Formula & Space group & Method & Distance to the next conduction band of its spin [eV] \\
\hline
Ca$_9$Eu$_2$As$_6$SeO$_{24}$ & P-1 & ML-DFT (r2SCAN) & 0.44 \\